# Neural-network predictions for possibly hypothetical materials

ZrAuSb in F-43m was studied in ML-r2SCAN meta-GGA, where its modulus of elasticity in tension equals 76 GPa.